Machine-learning estimates, not calculations

According to ML-r2SCAN+rVV10, Bi(0001) on top of polar orthorhombic hafnia-type ZrO<sub>2</sub>(100) (remark: this method failed a lab check: a work of adhesion's change between two substrates) has an interface separation energy of 0.38 J/m^2.

According to ML-r2SCAN+rVV10, cubic Ca(100) grown on cubic PdCu<sub>3</sub>(100) has a work of separation per unit area of 2.45 J/m^2.

At the ML-r2SCAN+rVV10 level, face-centered cubic Al(100) grown on tetragonal Zr<sub>2</sub>Ni(110) shows a work of separation per unit area of 3.24 J/m^2.

According to ML-r2SCAN+rVV10, hexagonal Be(0001) grown on monoclinic NbSb<sub>2</sub>(20-1) has a work of separation per unit area of 1.45 J/m^2.

At the ML-r2SCAN+rVV10 level, Pnma Ru4Si3(001) on Cmc21 Zn2PN3(100) (remark: this method failed a lab check: work of separation) shows a work of separation per unit area of 1.79 J/m^2.

At the ML-r2SCAN+rVV10 level, P-3m1 PtTe2(0001) on Pm-3m TmTl(110) shows a work of separation per unit area of 1.42 J/m^2.

At the ML-r2SCAN+rVV10 level, Mo(110) on TiAl-ended Ti3AlC(111) (antiperovskite structure) (remark: this method has passed no lab check, and failed one on pairs that react) shows an interface separation energy of 5.24 J/m^2.

According to ML-r2SCAN+rVV10, cubic RuSi(110) grown on anti-Ruddlesden-Popper Na<sub>4</sub>OI<sub>2</sub>(001) has a work of separation per unit area of 0.4 J/m^2.

At the ML-r2SCAN+rVV10 level, I4/mcm W5Si3(100) on P63mc CdS(11-20) (remark: this method failed a lab check: work of separation) shows a work of separation per unit area of 1.53 J/m^2.

At the ML-r2SCAN+rVV10 level, cubic ScAl<sub>3</sub>(100) grown on cubic Nb<sub>3</sub>Sn(100) shows a work of separation per unit area of 3.63 J/m^2.

According to ML-r2SCAN+rVV10, tetragonal HfH<sub>2</sub>(101) grown on body-centered cubic Na(100) has a work of separation per unit area of 0.75 J/m^2.

According to ML-r2SCAN+rVV10, rhombohedral NaInSe<sub>2</sub>(10-14) grown on tetragonal PbTiO<sub>3</sub>(100) has a work of separation per unit area of 1.11 J/m^2.

According to ML-r2SCAN+rVV10, cubic Ta<sub>3</sub>Al<sub>2</sub>C(100) grown on cubic NiMnSb(110) has a work of separation per unit area of 3.04 J/m^2.

At the ML-r2SCAN+rVV10 level, cubic ZrC(100) grown on cubic SrHg(110) shows a work of separation per unit area of 1.5 J/m^2.

At the ML-r2SCAN+rVV10 level, cubic TaC(100) grown on orthorhombic YSi(111) shows a work of separation per unit area of 1.66 J/m^2.

At the ML-r2SCAN+rVV10 level, tetragonal YB<sub>4</sub>(001) grown on orthorhombic Nb<sub>2</sub>B<sub>3</sub>(010) shows a work of separation per unit area of 4.72 J/m^2.

According to ML-r2SCAN+rVV10, tetragonal Mo<sub>3</sub>B<sub>2</sub>(100) grown on hexagonal Mg(0001) has a work of separation per unit area of 2.86 J/m^2.

According to ML-r2SCAN+rVV10, hexagonal Tc(10-11) grown on cubic CoSi(110) has a work of separation per unit area of 4.39 J/m^2.

According to ML-r2SCAN+rVV10, I41/amd Mo2N(001) on I4/mcm CoSn2(110) has a work of separation per unit area of 2.13 J/m^2.

At the ML-r2SCAN+rVV10 level, trigonal IrGe<sub>4</sub>(0001) grown on hexagonal Mg(10-10) shows a work of separation per unit area of 2.17 J/m^2.

According to ML-r2SCAN+rVV10, hexagonal Ta<sub>3</sub>AlC<sub>2</sub>(0001) grown on tetragonal TlSe(100) (remark: this method failed a lab check: work of separation) has a work of separation per unit area of 2.43 J/m^2.

According to ML-r2SCAN+rVV10, hexagonal ScTe(10-10) grown on hexagonal NbN(10-11) has a work of separation per unit area of 1.67 J/m^2.

At the ML-r2SCAN+rVV10 level, face-centered cubic Pb(100) grown on orthorhombic GeS(100) (remark: this method failed a lab check: work of separation) shows a work of separation per unit area of 0.46 J/m^2.

At the ML-r2SCAN+rVV10 level, cubic LuRh<sub>2</sub>(110) grown on H-phase Ti<sub>2</sub>AlN(0001) shows a work of separation per unit area of 4.91 J/m^2.

At the ML-r2SCAN+rVV10 level, rhombohedral ZrCl<sub>2</sub>(0001) grown on hexagonal CdSe(0001)A shows a work of separation per unit area of 0.26 J/m^2.

At the ML-r2SCAN+rVV10 level, Pm-3n V3Sb(100) on P63/m Ti3Se4(10-10) shows a work of separation per unit area of 2.32 J/m^2.

According to ML-r2SCAN+rVV10, FeB-type ZrGe(001) grown on TiSi<sub>2</sub>(111) [Fddd] has a work of separation per unit area of 2.16 J/m^2.

At the ML-r2SCAN+rVV10 level, cubic ZrB<sub>12</sub>(110) grown on cubic ScPdSb(110) (remark: this method failed a lab check: work of separation) shows a work of separation per unit area of 2.72 J/m^2.

According to ML-r2SCAN+rVV10, Pt<sub>3</sub>Sn(111) on top of CaO(001) (remark: this method failed a lab check: a work of adhesion's change between two substrates) has an interface separation energy of 0.96 J/m^2.

According to ML-r2SCAN+rVV10, Al(001) on La-ended La2SiO5(010) (X1 oxyorthosilicate structure) (remark: this method failed a lab check: a work of adhesion's change between two substrates) has an interface separation energy of 1.08 J/m^2.

At the ML-r2SCAN+rVV10 level, anti-K2NiF4-type Ca<sub>4</sub>Bi<sub>2</sub>O(001) grown on tetragonal TmOI(001) shows a work of separation per unit area of 0.33 J/m^2.

At the ML-r2SCAN+rVV10 level, hexagonal La<sub>10</sub>Si<sub>8</sub>O<sub>3</sub>(10-10) grown on monoclinic MoO<sub>2</sub>(010) shows a work of separation per unit area of 1.82 J/m^2.